Surrogate-model predictions

| formula | system | theory | equilibrium binding energy at the valence band's top [eV] |
|---|---|---|---|
| Si-I | Pt-on-Si substitution adjacent to one N atom in an interstitial position | surrogate HSE06 | 0.87 |